Estimated by a model fitted to DFT

Crystal & Space group & Case & Functional & Remark & Result \\
\hline
4H-SiC & P63mc & Bi on Si's site next to O on Si's site & ML-HSE06 & - & binding energy of the complex formed via Bi_Si(-1) + O_Si(-1) → Bi_Si–O_Si(-2) 1.25 eV \\
baddeleyite (ZrO2) & - & complex of S in place of one O atom and a Na interstitial & ML-estimated HSE06 & - & stabilization energy of the pair in S_O(0) + Na_i(+1) → S_O–Na_i(+1) 0.17 eV \\
polar orthorhombic HfO2 & - & Si-on-Hf substitution directly beside P at a site normally held by Hf & surrogate HSE06 & shallow levels aren't counted & transition level for +1/-1 relative to the VBM 4.22 eV \\
InGaZnO4 & P2/m & P-on-O substitution and an interstitial H atom side by side, an ordered alloy & ML-HSE06 & shallow levels aren't counted & position of the +6/+4 level above the VBM 0.73 eV \\
w-AlN & - & complex of Mn in place of one Al atom and N substituting for Al & ML-HSE06 & shallow levels aren't counted & -3/-4 ionization level above the VBM 5.06 eV \\
θ-Al2O3 & - & Fe interstitial directly beside Br at a site normally held by O & ML-HSE06 & - & binding energy for E_F pinned at the valence band's top -1.47 eV \\
CdTe & F-43m & Ti(i), q = +1, zinc-blende & ML-estimated HSE06 & - & migration enthalpy 1.09 eV \\
anatase TiO2 & - & Ca_Ti-Si_Ti complex & ML-HSE06 & - & binding energy at E_F = the host's own trapped hole's level 0.11 eV \\
GaSb-I & - & Ta at a site normally held by Ga as a nearest neighbour of Ga on the Sb sublattice & ML-estimated HSE06 & shallow levels aren't counted & E(0/-1) − E_VBM 0.18 eV \\
beta-Si3N4 & P63/m & P on Si's site next to interstitial Mn & surrogate HSE06 & - & pair binding energy at total charge 0 2.36 eV \\
LiTaO3 & - & Re(i) in the +3 charge state, rhombohedral & ML-estimated r2SCAN & - & migration barrier 2.42 eV \\
bixbyite Y2O3 & - & Ti occupying one Y site immediately neighbouring C at an interstitial site & estimated HSE06 & - & binding energy with the Fermi level at mid-gap 1.1 eV \\
zinc-blende AlAs & - & H_i interstitial beside W replacing an Al atom & ML-estimated HSE06 & - & binding energy with the Fermi level at the conduction band's bottom 0.38 eV \\
silicon & - & Ge on Si's site next to interstitial Mn & estimated HSE06 & - & binding energy for Ge_Si(0) + Mn_i(+2) → Ge_Si–Mn_i(+2) -0.01 eV \\
α-SnO & P4/nmm & N on O's site next to S on O's site & surrogate HSE06 & shallow levels aren't counted & ε(0/-1) − E_V 0.25 eV \\
h-boron nitride & - & vanadium interstitial complexed with the carbon interstitial & ML-estimated HSE06 hybrid DFT & shallow levels aren't counted & (+/0) defect level above the top of the valence band 3.07 eV \\
zinc-blende InP & - & vacancy of P next to interstitial Ni & estimated HSE06 & - & binding energy (positive if they attract) (v_P(+1) + Ni_i(+2) → v_P–Ni_i(+3)) 0.33 eV \\
hexagonal La2O3 & P-3m1 & iron interstitial beside nitrogen on the oxygen site & ML-predicted HSE06 & - & binding energy evaluated at mid-gap 1.01 eV \\
zinc-blende GaP & - & interstitial Sn with charge +1 & estimated HSE06 & - & diffusion barrier 1.05 eV \\
cubic MgO (magnesium oxide) & Fm-3m, #225 & Ni interstitial paired with the vanadium interstitial & surrogate HSE06 & - & binding energy ((Ni_i–vanadium_i)^• from Ni_i^× + vanadium_i^•, energy released on pairing) 0.64 eV \\
alpha-quartz SiO2 & P3221 & F on O's site next to Zn on Si's site & surrogate HSE06 & shallow levels aren't counted & depth of the +1/0 level below the CBM 7.16 eV \\
bulk 2H-MoS2 & - & O on the S sublattice adjacent to a single S interstitial & ML-HSE06 & - & neutral-state association energy 0.6 eV \\
ceria (CeO2) & - & Ag_Ce substitutional defect with Sr occupying one Ce site as its nearest neighbour & surrogate HSE06 & shallow levels aren't counted & -4/-5 level, VBM-referenced 1.9 eV \\
C & Fd-3m & nearest-neighbor pair of interstitial N and a Mn atom at an interstitial site & surrogate HSE06 & - & binding energy (positive if they attract) (Fermi level at the conduction band's bottom) 2.64 eV \\